Formula	Symmetry	Method	Remark	Result
amorphous Si<sub>0.76</sub>Sr<sub>0.13</sub>Al<sub>0.11</sub>O<sub>1.81</sub>	-	ML-r2SCAN	a learned potential made the glass	energy of formation -3.01 eV atom⁻¹
InGaAs<sub>2</sub> channel with an amorphous B<sub>0.8</sub>Ti<sub>0.2</sub>O<sub>1.6</sub> dielectric	-	ML-r²SCAN with hybrid band edges	a learned potential made the glass; this method failed a lab check	conduction band step from the semiconductor to the insulator 2.90 eV
(1 0 0) tetragonal Mg<sub>2</sub>PbSe<sub>4</sub> surface	I-42d, tetragonal	ML-r2SCAN	-	ionisation energy 5.99 eV
LaSc<sub>0.25</sub>In<sub>0.75</sub>O<sub>3</sub>/K<sub>0.5</sub>Ag<sub>0.5</sub>NbO<sub>3</sub>, pseudomorphic on K<sub>0.5</sub>Ag<sub>0.5</sub>TaO<sub>3</sub>(001)	-	an ML model of a dielectric-dependent hybrid+SOC	this method failed a lab check	valence band step from the second layer to the first layer -0.24 eV